Surrogate-model predictions

With ML-r2SCAN with hybrid band edges, we obtain for amorphous Si0.8Hf0.2O1.71N0.19 on GaSb (remark: a learned potential made the glass; this method failed a lab check) an electron barrier of 3.47 eV.

With ML-r2SCAN, we obtain for tetragonal ordered YPd₂Sn₀.₅Si₁.₅ (space group P4̄m2, #115) a shear modulus of 39.8 GPa.

Calculations on Mg2Pd6B (space group P63mc) with ML-r2SCAN yield an estimated band gap of 0.00 eV.

Calculations on Ag(111) in contact with S-terminated Ti₂SC(0001) with ML-r2SCAN+rVV10 (remark: this method failed a lab check) yield a work of separation of 1.49 J/m².

Calculations on orthorhombic BaCaZnSb₂ (space group Cmc2₁, #36) (at 300 K) with ML-r2SCAN+rVV10 yield an isotopically pure lattice thermal conductivity of 1.74 W/(m K).

Calculations on rhombohedral lead metaniobate (space group R3, #146) with ML-r2SCAN (remark: without LO-TO splitting) yield a highest zone-center phonon frequency of 902 cm⁻¹.

With ML-r2SCAN+rVV10, we obtain for the Sb(011̄2)/1L WS₂ contact a unrelaxed work of separation of 0.35 J/m².

Calculations on rhombohedral Ca₄CuTe₅ (space group R3m, #160) with ML-r2SCAN+rVV10 yield an estimated band gap of 0.00 eV.

With ML-r2SCAN+rVV10, we obtain for Au(111) in contact with LaAlO₃(101̄4) (remark: this method failed a lab check) a work of separation of 0.83 J/m².

Calculations on orthorhombic TaTiV₂Mo₂ (space group Amm2, #38) with ML-r2SCAN yield an estimated band gap of 0.00 eV.

Calculations on a monoclinic CdMn(PO₄)₂(101̄) slab (space group P2₁/m, #11) (from the bulk band edges) with ML-r2SCAN+U yield an ionization potential of 8.11 eV.

Calculations on triclinic CaHf(GdO₃)₂ (space group P1̄, #2) with ML-r2SCAN, quasi-harmonic to first order yield a mean linear thermal expansion at 300 K by r2SCAN of 7.5 10⁻⁶/K.

Calculations on the AlGaAs₂(001)–Sc₅Si₃ interface with ML-r2SCAN with HSE06 band edges (remark: this method failed a lab check) yield an electron barrier of 0.65 eV.

Calculations on Zn8Bi3P13 (space group P1) (temperature: 300) with ML-r2SCAN+rVV10 yield a mean lattice thermal conductivity with one isotope of each element at 300 K by the Boltzmann equation in r2SCAN of 6.1 W/(m K).

With ML-RPBE, we obtain for the (201) surface of V3TaRu2 (space group Cmmm) an adsorption energy of OOH by RPBE of 1.82 eV.

With ML-r2SCAN with hybrid band edges, we obtain for Mg₀.₈Sc₀.₂O₀.₉₄N₀.₁ in contact with 4H-SiC (remark: a learned potential made the glass; this method failed a lab check) an electron barrier of -0.20 eV.

With ML-r2SCAN+rVV10, we obtain for C4H4Li2O6 (space group C2) a mean electron effective mass of 4.2 electron masses.

Calculations on the TiS₂/1L α-In₂Se₃ (tetrahedral In down) contact with ML-r2SCAN+rVV10 with HSE06 band edges (remark: this method failed a lab check) yield an electron barrier of 1.35 eV.

Calculations on orthorhombic PdOS (space group P2₁2₁2₁, #19) with ML-r2SCAN+rVV10 yield a mean lattice thermal conductivity with one isotope of each element at 300 K by the Boltzmann equation in r2SCAN of 17.7 W/(m K).

Calculations on amorphous Co–Fe–Sc–P (27 at.% Co, 24 at.% Fe, 14 at.% Sc and 35 at.% P) with ML-r2SCAN (remark: a learned potential made the glass; the modulus is about 15% above a fully relaxed glass's) yield a Young's modulus of 152 GPa.

Calculations on triclinic Si₂₂H₂₈Cd₂Cl₂N₄O₆ (space group P1̄, #2) with ML-r2SCAN+rVV10 yield a hole mass of 4.2 m_e.

Calculations on the diamond(001)–Hf₂Ga₃ interface with ML-r2SCAN with HSE06 band edges (remark: this method failed a lab check) yield an electron barrier of 3.91 eV.

Calculations on CaPb3 on 4H-SiC(0001) with ML-r2SCAN with HSE06 band edges (remark: this method failed a lab check) yield an electron barrier of 1.44 eV.

With ML-r2SCAN+rVV10 with HSE06 band edges, we obtain for the RuAl(110)/1L Bi₂Te₃ contact (remark: this method failed a lab check) an electron barrier of -0.53 eV.

Calculations on Al₀.₈Ca₀.₂O₁.₀₂N₀.₂₅ in contact with Ge with ML-r2SCAN with hybrid band edges (remark: a learned potential made the glass; this method failed a lab check) yield an electron barrier of 2.43 eV.

With ML-PBEsol, we obtain for monoclinic Rb₃Sn₄Sb₂ (space group C2/m, #12) a bulk modulus of 19.2 GPa.

With ML-r2SCAN+rVV10, we obtain for monoclinic YTlF₈ (space group Cm, #8) a hole mass of 7.5 m_e.

Calculations on CuZn(110) in contact with LaGaO₃(120) with ML-r2SCAN+rVV10 with HSE06 band edges yield an electron barrier of 2.37 eV.

Calculations on Ti8O3Sb2 (space group C2/m) with ML-r2SCAN yield a shear modulus of 59 GPa.

With ML-r2SCAN, we obtain for monoclinic BaNa₂MgF₆ (space group C2/m, #12) a mean electron effective mass of 0.56 electron masses.

With ML-r2SCAN+rVV10, we obtain for a monoclinic Ca₉Hf₅Sn₄N₁₈(102̄) slab (space group C2/m, #12) a surface energy of 1.28 J/m².

With ML-HSE06 with spin–orbit coupling, we obtain for the interface of ZnO with In₀.₀₆₂₅Al₀.₆₂₅Ga₀.₃₁₂₅N on a (0001) GaN substrate (remark: this method failed a lab check) a hole barrier from the first layer into the second of 0.43 eV.